Crystal  Space group  Method  Result
monoclinic AuCr3Se3  P21/m, No. 11  ML-r²SCAN+rVV10  bandgap calculated with spin–orbit coupling (SOC) 0.00 eV
trigonal KPtSbO6  P312, No. 149  ML-r²SCAN  DOS-weighted average phonon frequency ωav 354 cm-1